V2Re2SiB3 (P63/mmc)
functional: ML-r2SCAN
predicted band gap: 0.00 eV

CdMn gate electrode on amorphous SiO2
functional: ML-r2SCAN
remark: a learned potential made the glass
unrelaxed work of separation: 0.09 J/m²

Sr24TiTe40W7 (P-31m), (20-21)-oriented surface
functional: ML-r2SCAN
surface energy: 0.35 J/m²

junction between PbTi0.25Ge0.75O3 and NaSbO3, pseudomorphic on La0.5Y0.5ScO3(001)
functional: an ML model of a dielectric-dependent hybrid + spin-orbit coupling
remark: this method failed a lab check
hole barrier from the first layer into the second: 1.46 eV

Bi3Sn (R-3m), (10-14)-oriented surface
functional: ML-r2SCAN+rVV10
surface energy: 0.45 J/m²

Fe7SeO4F22 (R-3m)
functional: ML-r2SCAN+U and HSE06
static permittivity: 7.0

amorphous Pr2O3 on InGaP2
functional: ML-r2SCAN with hybrid band edges
remark: a learned potential made the glass; this method failed a lab check; 4f levels left out
electron barrier: 1.57 eV

La4Si4O11 (Pm)
functional: ML-r2SCAN
energy of formation: -3.20 eV per atom